## triclinic C$_{14}$H$_7$F$_4$NS (P$\bar{1}$)
ML-r2SCAN with spin–orbit coupling results
VB spin-splitting coefficient α: 0.0000 eV Å

## Ca2LaTaO6 (P21/c)
ML-r2SCAN with spin–orbit coupling results
VB spin-splitting coefficient α: 0.0000 eV Å

## Si12H16HgO8 (P21/c)
ML-r2SCAN with spin–orbit coupling results
VB spin-splitting coefficient α: 0.0000 eV Å

## monoclinic Ti$_4$H$_{11}$NO$_2$ (P2$_1$/c)
ML-r2SCAN with spin–orbit coupling results
VB spin-splitting coefficient α: 0.0000 eV Å

## rhombohedral ordered K$_{0.5}$Rb$_{0.5}$HgF$_3$ (R3c)
ML-r2SCAN with spin–orbit coupling results
VB spin-splitting coefficient α: 0.0904 eV Å

## BaZrSe3 (Cc)
ML-r2SCAN with spin–orbit coupling results
VB spin-splitting coefficient α: 0.1507 eV Å

## rhombohedral Y$_3$O$_3$SeF (R$\bar{3}$m)
ML-r2SCAN with spin–orbit coupling results
VB spin-splitting coefficient α: 0.0000 eV Å

## monoclinic RbPbCuS$_2$ (P2/c)
ML-r2SCAN with spin–orbit coupling results
VB spin-splitting coefficient α: 0.0000 eV Å

## orthorhombic La$_5$V$_3$Ge$_2$O$_{19}$ (Pnma)
ML-r2SCAN with spin–orbit coupling results
VB spin-splitting coefficient α: 0.0000 eV Å

## monoclinic BaIn$_2$PdF$_8$ (P2/m)
ML-r2SCAN with spin–orbit coupling results
VB spin-splitting coefficient α: 0.0000 eV Å

## orthorhombic C$_{15}$H$_{14}$N$_2$OS$_2$ (Immm)
ML-r2SCAN with spin–orbit coupling results
VB spin-splitting coefficient α: 0.0000 eV Å

## monoclinic Hf$_2$ON$_2$ (C2)
ML-r2SCAN with spin–orbit coupling results
VB spin-splitting coefficient α: 0.2019 eV Å

## tetragonal Cs$_2$IrSe$_8$ (I4$_1$/acd)
ML-r2SCAN with spin–orbit coupling results
VB spin-splitting coefficient α: 0.0000 eV Å

## triclinic Si$_{16}$H$_{16}$O$_{14}$U (P$\bar{1}$)
ML-r2SCAN with spin–orbit coupling results
VB spin-splitting coefficient α: 0.0000 eV Å

## rhombohedral Na$_3$Ag$_5$I$_8$ (R$\bar{3}$m)
ML-r2SCAN with spin–orbit coupling results
VB spin-splitting coefficient α: 0.0000 eV Å

## LiPO3 (C2/c)
ML-r2SCAN with spin–orbit coupling results
VB spin-splitting coefficient α: 0.0000 eV Å